{"compound": "Mg₂P₂O₇", "space_group": "C2", "method": "ML-DFT-HSE06", "estimated least direct gap [eV]": 7.34}
{"compound": "C32H26O2", "space_group": "P-1", "method": "ML-r²SCAN+rVV10", "zero point energy [meV/atom]": 209}
{"compound": "La₇Sc₅Cr₂Ga₂O₂₄", "space_group": "P1̄", "system": "T/K = 300", "method": "ML-r²SCAN+U", "isochoric heat capacity [MJ/(m³ K)]": 2.66}
{"compound": "KNaPa₂Sb₂Se₉", "space_group": "P1", "system": "T/K = 300", "method": "ML-r²SCAN+rVV10", "median free path (heat carriers) [nm]": 11.2}
{"compound": "Sr₃SiO₅", "space_group": "P4/ncc", "system": "T/K = 300", "method": "ML-DFT-r2SCAN", "median speed (heat carriers) [km/s]": 2.61}
{"compound": "Ca₃Ti", "space_group": "P4/mmm", "method": "ML-DFT-r2SCAN", "rms Fermi velocity [×10⁵ m/s]": 2.85}
{"compound": "Hf₆Sn₃C₄", "space_group": "P6₃/mmc", "method": "ML-DFT-r2SCAN", "volume [Å³/atom]": 16.6}
{"compound": "Sr₆MnIn(BO₃)₆", "space_group": "P1̄", "method": "ML-r²SCAN+U and HSE06", "reflectance below the gap": 0.077}
{"compound": "Ti₃Ru₂Au", "space_group": "P4/mmm", "method": "ML-DFT-r2SCAN", "sunlight absorbed by an opaque piece [%]": 43.1}
{"compound": "Ca₄Bi₂Te", "space_group": "I4̄2d", "method": "ML-r²SCAN+rVV10 and r²SCAN", "largest harvesting figure [GPa]": 0.50}
{"compound": "La₂InRu", "space_group": "P2₁/m", "method": "ML-DFT-r2SCAN", "daylight through a 10 nm film [%]": 22.9}
{"compound": "Na₆MoN₄", "space_group": "P6₃mc", "system": "T/K = 300", "method": "ML-DFT-r2SCAN", "heat capacity weighted anharmonic linewidth percent of frequency": 2.43}